Estimated by a model fitted to DFT

ML-HSE06 predicts that Mg on Ga's site next to a vacancy of Ga in wurtzite GaN (remark: shallow levels aren't counted) has a E_C − ε(-2/-3) of 1.06 eV.

ML-predicted r2SCAN gives the Mn_Si-V_Si pair in the -1 charge state in SiC in P63mc (4H) a migration barrier of 4.18 eV.

ML-HSE06 predicts that the 1NN complex of N substituting for S with Si occupying one S site in bulk 2H-MoS2 has a binding energy (positive if they attract) (N_S(-1) + Si_S(0) → N_S–Si_S(-1)) of 0.75 eV.

ML-estimated HSE06 predicts that Nb in place of one B atom paired with the B vacancy in BN in F-43m (remark: shallow levels aren't counted) has a +1/0 charge-state transition energy above the VBM of 1.94 eV.

ML-predicted HSE06 predicts that the nearest-neighbour pair of substitutional Al on the Hf site and Be at an interstitial site in monoclinic HfO2 in P21/c has a binding energy for Al_Hf(0) + Be_i(+2) → Al_Hf–Be_i(+2) of 0.79 eV.

surrogate HSE06 predicts that Fe migration by the interstitial mechanism in TiO2 in I41/amd (anatase, charge +2) has a migration energy of 0.84 eV.

surrogate HSE06 predicts that F on O's site next to Ta on La's site in rhombohedral LaAlO3 has a binding energy (positive if they attract) (F_O(+1) + Ta_La(+2) → F_O–Ta_La(+3)) of -0.05 eV.

estimated HSE06 predicts that La on Hf's site next to interstitial Be in HfZrO4 in Pc (an ordered alloy) (remark: shallow levels aren't counted) has a charge transition level (-1/-3) below the conduction band minimum of 0.23 eV.